Estimated by a model fitted to DFT

Within surrogate r2SCAN+rVV10, P6̄2m Pd₂Si(0001)/6H SiC(0001)A (remark: this method failed a lab check: work of separation) is found to have a work of separation of 3.5 J/m^2.